Crystal  Space group  Case  Functional  Remark  Result
C2/m TaTe2(20-1) on F-43m BeSe(110)  -  -  ML-r2SCAN+rVV10 with HSE06 band edges  this method failed a lab check  n-type Schottky barrier 1.81 eV
MgCdGe2Sb4  I-4  Fe on Mg's site  ML-HSE06  further charges may be stable  E(1+/0) - E_VBM 0.01 eV